ML-r2SCAN meta-GGA gives the monoclinic Sb<sub>3</sub>As<sub>3</sub>Pd<sub>8</sub>(20-1) surface (space group Pm, No. 6) a surface energy of 0.73 J/m².
ML-r2SCAN meta-GGA gives the (001) surface of Cu2Ge (space group P4/nmm) a surface energy of 0.92 J/m².
ML-r2SCAN meta-GGA predicts that the (001) surface of Ti3PbC (space group Cmcm) has a surface energy of 1.74 J/m².
ML-r2SCAN meta-GGA predicts that the monoclinic MgK<sub>2</sub>O<sub>2</sub>(011) surface (space group P2<sub>1</sub>/c, No. 14) has a surface energy of 0.51 J/m².